# Surrogate-model predictions for possibly hypothetical materials (not simulated directly)

Crystal  Symmetry  System  Functional  Remark  Result
As2Se3 (arsenic triselenide)  R3c, #161  point defect In_Se, in the growth environment that most promotes this defect  ML-r2SCAN with HSE06 band edges  further charges may be stable  energy of defect formation with the Fermi level at the gap centre 1.96 eV
Ca2(SO4)S  Pbcm, #57  point defect v_S, in the growth environment that most promotes this defect  ML-r2SCAN with HSE06 band edges  further charges may be stable  energy of defect formation with the Fermi level at the gap centre 0.85 eV
Sr3Al(BO3)3  R-3, #148  point defect B_Sr, in the growth environment that most promotes this defect  ML-r2SCAN with HSE06 band edges  further charges may be stable  energy of defect formation with the Fermi level at the gap centre 2.58 eV
NaErS2  R-3m, #166  point defect Mg_Er, in the growth environment that most promotes this defect  ML-r2SCAN with HSE06 band edges  further charges may be stable  energy of defect formation with the Fermi level at the gap centre -0.16 eV
KTaO3 (potassium tantalate)  C2/m, #12  point defect v_K, in the growth environment that most promotes this defect  ML-r2SCAN with HSE06 band edges  further charges may be stable  energy of defect formation with the Fermi level at the gap centre 0.38 eV
Al2SbAs  I-42d, #122  point defect B_Al  an ML model of the study of a defect (r2SCAN+rVV10, against HSE06's band edges)  further charges may be stable  defect formation energy at mid-gap under the most favorable growth conditions 1.73 eV
CeSb3Te6  R-3m, #166  point defect Sb_i, in the growth environment that most promotes this defect  ML-r2SCAN+rVV10 with HSE06 band edges  further charges may be stable  energy of defect formation with the Fermi level at the gap centre 1.46 eV
Hf2N2S  P-3m1, #164  point defect Al_Hf, in the growth environment that most promotes this defect  ML-r2SCAN with HSE06 band edges  further charges may be stable  energy of defect formation with the Fermi level at the gap centre 1.85 eV
AgZn2ScTe4  I-42m, #121  point defect v_Zn, in the growth environment that most promotes this defect  ML-r2SCAN+rVV10 with HSE06 band edges  further charges may be stable  energy of defect formation with the Fermi level at the gap centre 0.51 eV
Bi2Se2S  Pnma, #62  point defect H_i  an ML model of the study of a defect (r2SCAN+rVV10, against HSE06's band edges)  further charges may be stable  defect formation energy at mid-gap under the most favorable growth conditions 0.62 eV
Rb4Th2(P2Se6)3  P-1, #2  point defect Cl_Se, in the growth environment that most promotes this defect  ML-r2SCAN+rVV10 with HSE06 band edges  further charges may be stable  energy of defect formation with the Fermi level at the gap centre 1.07 eV
Ra3B2N4  Pnnm, #58  point defect Ca_Ra, in the growth environment that most promotes this defect  ML-r2SCAN with HSE06 band edges  further charges may be stable  energy of defect formation with the Fermi level at the gap centre 0.38 eV
ZnP3Cl2  P2, #3  point defect Se_P  an ML model of the study of a defect (r2SCAN+rVV10, against HSE06's band edges)  further charges may be stable  defect formation energy at mid-gap under the most favorable growth conditions 1.25 eV
Ba4MgZr2N6  Fddd, #70  point defect v_Ba, in the growth environment that most promotes this defect  ML-r2SCAN with HSE06 band edges  further charges may be stable  energy of defect formation with the Fermi level at the gap centre 2.81 eV
beta-zinc oxalate  -  point defect H_O, in the growth environment that most promotes this defect  ML-r2SCAN with HSE06 band edges  further charges may be stable  energy of defect formation with the Fermi level at the gap centre 2.05 eV
AgCuCdSiTe4  I-4, #82  point defect Mg_Cu, in the growth environment that most promotes this defect  ML-r2SCAN+rVV10 with HSE06 band edges  further charges may be stable  energy of defect formation with the Fermi level at the gap centre 0.74 eV